Estimated by a model fitted to DFT

formula, theory, ideal work of separation (W_sep) [J/m^2]
MgGeO3 (11-1) with a CdF2 (111) overlayer, ML-predicted r2SCAN+rVV10, 1.16